Properties predicted by machine learning for known or invented materials (not first-principles results):

Calculations on the (010) facet of Sm(NH$_{2}$SO$_{3}$)$_{3}$·2H$_{2}$O (P$\bar{1}$, no. 2) (from the bulk band edges) with ML-HSE06 (remark: 4f levels left out) yield an ionization energy of 8.29 eV.
With ML-r²SCAN+rVV10, we obtain for CeS$_{3}$Si (P2$_{1}$/c, no. 14) an effective mass of electrons of 26.2 m₀.
With ML-r²SCAN, we obtain for Lu5Si3 on AlGaN2(000-1) an interface energy of -0.16 J m⁻².
Calculations on B$_{2}$La$_{5}$Ru$_{6}$Zn$_{3}$Zr$_{2}$ (P4/mmm, no. 123) with ML-r²SCAN yield an E$_{form}$ of -0.44 eV per atom.
Calculations on cadmium substituting for aluminum (Cd$_{\mathrm{Al}}$) in Al$_{2}$GaSb$_{3}$ (Cc, no. 9) (at the chemical potential limit most favorable to the defect) with ML-r²SCAN+rVV10 with HSE06 band edges (remark: further charges may be stable) yield a formation energy with the Fermi level at midgap of 0.07 eV.
With ML-r²SCAN, we obtain for HfInPd (P$\bar{6}$2m, no. 189) a compression modulus of 141 GPa.
Calculations on fluorine substituting for oxygen (F$_{\mathrm{O}}$) in Li$_{8}$O$_{9}$Ta$_{2}$ (P$\bar{1}$, no. 2) with ML-r²SCAN with HSE06 band edges (remark: further charges may be stable) yield a transition level ε(0/1+) measured from the VBM of 4.73 eV.
Calculations on Co$_{6}$Ge$_{2}$Si (Amm2, no. 38) with ML-r²SCAN yield an E$_{form}$ of -0.05 eV per atom.
Calculations on DyGaPd$_{2}$Sc$_{2}$ (Pm, no. 6) with ML-r²SCAN yield a shear modulus μ of 30.1 GPa.
With ML-r²SCAN+rVV10, we obtain for CuAu$_{3}$ (111) deposited on NiSi (001) (remark: this method failed a lab check) an ideal work of separation of 2.74 J m⁻².
Calculations on Na(110) on SrF2(110) (fluorite structure) with ML-r²SCAN+rVV10 with HSE06 band edges yield a Schottky barrier height for electrons of 1.81 eV.
With ML-r²SCAN+rVV10 with HSE06 band edges, we obtain for CaO (001) (rock salt structure) covered by Cu (001) a Schottky barrier height for electrons of 2.62 eV.